Estimates, from a fitted model

Columns: ML-estimated total thermal conductivity [W m⁻¹ K⁻¹]; ML-estimated enthalpy of formation [eV/atom]; ML-estimated microhardness [GPa]
CuSbPt 18.1 -0.30 3.63
Rb3EuGeO5 2.07 -2.35 3.97
InGeS3 1.89 -0.61 2.20
C3Ga6Ir2S18 2.11 -0.50 3.16
Ag5Se3 0.302 -0.12 0.384
La0.64Lu0.36As 2.07 -1.63 4.32
P0.85As0.15 12.2 -0.03 4.22
Bi2Ga4Mg2O11 2.64 -2.10 7.2